Estimates from a network trained on simulations for materials that may not exist (not simulated directly).

Crystal, Space group, Functional, Highest polar longitudinal frequency [cm-1]
RbErSiS4, Imm2, ML-r2SCAN+rVV10 and r2SCAN, 597
hafnium tungsten oxide (HfW2O8), P-3m1, ML-r2SCAN and r2SCAN+rVV10, 1041
Rb2As3, Fmmm, ML-r2SCAN and r2SCAN+rVV10, 270
CdSiS, R-3m, ML-r2SCAN+rVV10 and r2SCAN, 470